Values estimated by a neural network for known or invented materials.

## HgPu(PO4)2 (31-2) surface (C2/m, #12), from the bulk band edges
ML-HSE06 results
ionization energy: 8.54 eV